Surrogate-model predictions

## CaF2 [Fm-3m], substitutional Cl on the F sublattice diffusing with a F vacancy in the +3 charge state, fluorite-type
estimated HSE06 results
migration barrier: 1.66 eV

## silicon, vacancy-mediated Re_Si (V_Si partner) [0]
surrogate r2SCAN results
energy barrier for diffusion (excluding formation): 1.89 eV

## 4H-SiC, interstitial Ti atoms, q = +3
ML-estimated HSE06 results
migration energy: 2.72 eV

## In2O3 [Ia-3], migration of interstitial phosphorus, bixbyite, charge +1
ML-r2SCAN results
hopping barrier for long-range diffusion: 1.41 eV